Estimates, from a fitted model

ML-estimated Debye temperature [kelvin]:
Rh₀.₇₅Mg₀.₂₅ | 368
Sn₉Fe₂Mo₇Ti₃Ba | 320
W0.95Mo0.05B2 | 631
V₀.₂₅Ta₀.₇₅ | 252
CoBiPI4O15 | 254
Ni₂CoP₂ | 432
YPt₃Ge₀.₃₈₄In₀.₀₉₆ | 252
Os₂Er | 270
Tm₃Ba₁₁C₈ | 156
Ba0.42Ni4Sb5.83Sn6.17 | 270
SnAg₂Gd₂BaS₇ | 240
Ni₄ZrAs₂ | 369
V₀.₈Nb₀.₂ | 328
Te6Mo6N | 174
NdP₅ | 331
Mg₀.₈Pb₀.₂ | 231
CdCaSbCl | 200
Au₃Re₇ | 342
Yb₃Al₀.₇₂In₀.₂₈ (P6₃/mmc) | 161
Tl₂V₂B₁₁O₂₅ | 426
EuCuO | 281
V₅Ba₂O₉ | 489
CuNb₃ | 309
Cu₃Gd₂LaSb₂As₄ | 244